Approximate values from a learned model for possibly hypothetical materials (not first-principles results)

Task: estimate the ML-r²SCAN result for a (104)-oriented Ru₅Sn₃ surface in #123.
Answer: work function 4.7 eV

Q: What does ML-r²SCAN give for a (311)-oriented Li₂AuPt surface in #216?
A: The work function is 3.6 eV.